Estimated by a model fitted to DFT

## Au(001) bonded to Si2N2O(110) (sinoite type)
estimated r2SCAN+rVV10 results
remark: this method failed its lab check
ideal work of separation: 1.28 J/m2